{"formula": "Ba₃HfMg₃TaMnW", "sg": "C2/m", "xc": "ML-r2SCAN", "spin polarization at EF [%]": -5}
{"formula": "Pt-Rh compound Pt₃Rh₄", "sg": "I4/mmm", "xc": "ML-r2SCAN", "interband part of Im ε(ω) at a photon energy of 1.5 eV": 37.0}
{"formula": "Ag₃SBr", "sg": "R3", "xc": "ML-r²SCAN shifted to the HSE06 gap", "static electronic birefringence": 0.0234}
{"formula": "SiSnGeSe₆", "sg": "C2/c", "xc": "ML-HSE06", "optical refractive index": 2.52}
{"formula": "Mg-Ni-Co compound Mg₂Ni₃Co", "sg": "R3̄m", "xc": "ML-r2SCAN", "interband part of Im ε(ω) at a photon energy of 0.5 eV": 80}
{"formula": "Cu-Bi compound Cu₃Bi", "sg": "Fm3̄m", "xc": "ML-r2SCAN", "interband part of Im ε(ω) at a photon energy of 5 eV": 6.62}
{"formula": "Co-Ni-Ir compound Co₉Ni₂Ir₂", "sg": "P1", "xc": "ML-r2SCAN", "Pugh's ratio B/G": 2.38}
{"formula": "Ag₂HgSnTe₂Se₂", "sg": "C2", "xc": "ML-r²SCAN+rVV10 and r²SCAN", "maximum polar LO phonon wavenumber [cm⁻¹]": 221}